{"formula": "Pmn21 Ag3PS4(110) on Pnna GeAsSe(001)", "xc": "ML-r2SCAN+rVV10", "remark": "this method failed a lab check", "work of separation W_sep [J/m²]": 0.31}
{"formula": "cadmium(0001)/germanium monosulfide monolayer", "xc": "ML-r2SCAN+rVV10", "rigid work of separation [J/m²]": 0.50}
{"formula": "SrNi₅In", "sg": "R3̄m", "case": "neutral In monovacancy, In-rich", "xc": "ML-r2SCAN", "defect formation enthalpy ΔH_f [eV]": 2.06}
{"formula": "calcium(110) on top of dicalcium silicide (011)", "xc": "ML-r2SCAN+rVV10 with HSE06 band edges", "remark": "this method failed a lab check", "barrier height Φ_Bn [eV]": 0.20}
{"formula": "MnCl2", "sg": "R-3m", "xc": "ML-r2SCAN+U+rVV10", "remark": "without LO-TO splitting", "highest-frequency Γ mode without LO–TO splitting [cm^-1]": 261}
{"formula": "Zr₃₆GeO₃₆", "sg": "Cm", "xc": "ML-PBEsol", "modulus of rigidity (G) [GPa]": 121}
{"formula": "CaNiCo2O6", "sg": "Cm", "case": "neutral O vacancy, O-rich", "xc": "ML-r2SCANh", "defect formation enthalpy ΔH_f [eV]": 2.29}
{"formula": "YErMg₂", "sg": "Cmcm", "xc": "ML-r2SCAN", "plasma energy [eV]": 3.07}
{"formula": "Fr₃CsPo₄I₆F₁₈", "sg": "C2/c", "xc": "ML-r2SCAN", "static ε_r": 12.3}
{"formula": "NaMnN2", "sg": "I-42d", "xc": "ML-r2SCAN", "ΔE_f [eV atom⁻¹]": -0.29}
{"formula": "C₆H₈Br₄N₄Pd", "sg": "P2₁/c", "xc": "ML-r2SCAN+rVV10", "effective mass of holes [m_e]": 4.8}
{"formula": "Rb₃SiF₇", "sg": "P4/mbm", "xc": "ML-HSE06", "electronic dielectric constant": 1.98}